We used a machine-learned model to estimate what the named method would give for every value below; these are not calculations or measurements. Some random noise has been added.

The entry for Pd(111)/MoB<sub>2</sub>(10-14) (rhombohedral MoB<sub>2</sub> structure) with Zr impurities at 2.9e14 cm⁻² between film and substrate (remark: not checked against measurements) records the ML-estimated r2SCAN meta-GGA relaxed work of separation (cost per unit area of detaching the film, with the impurity on the more favourable face) as 2.90 J m⁻².
Applied to Sn(100) in contact with Co-ended CoSi(111) (FeSi structure) across an interface containing N at 3/4 monolayer coverage (remark: not checked against measurements), ML-estimated r2SCAN meta-GGA gives the interfacial work of separation as 0.9 J m⁻².
The entry for Sb(0001) bonded to B-ended HfB<sub>2</sub>(0001) (aluminium diboride structure) with F at a dose of 2.9e14 cm^-2 in between (remark: not checked against measurements) records the ML-estimated r2SCAN meta-GGA work of separation (relaxed separated slabs minus the joined interface, per unit area, with the impurity on its preferred side) as 0.4 J m⁻².
If you need the relaxed separation work for the Ni(111)/HfSiO<sub>4</sub>(100) (zircon structure) junction incorporating B at an areal density of 5.1 nm^-2 (remark: this method failed a lab check: a work of adhesion's change between two substrates), ML-estimated r2SCAN+rVV10 gives 1.31 J m⁻².
For Ag(111) on Ti<sub>5</sub>Si<sub>3</sub>(10-10) (Mn5Si3 structure) with 8.6e14 atoms/cm² of H trapped beneath the film (remark: this method has passed no lab check, and failed one on pairs that react), the ML-estimated r2SCAN+rVV10 separation energy per unit area (after relaxation, impurity kept on the side that minimizes the energy) is 1.6 J m⁻².
As for TiN(001) deposited over a sheet density of 6.7e14 Mg atoms per cm² on VB(111) (CrB structure) (remark: not checked against measurements), the work of separation with ML-estimated r2SCAN meta-GGA comes out at 0.7 J m⁻².
Here the work of adhesion (energy per area to part the interface into relaxed surfaces, leaving the impurity where the energy is lower) for WO<sub>2</sub>(111) (tugarinovite structure) covered first with 3.6 atoms of Si per square nanometre and then with Sb(0001) (remark: not checked against measurements) is given by ML-estimated r2SCAN meta-GGA as 0.74 J m⁻².
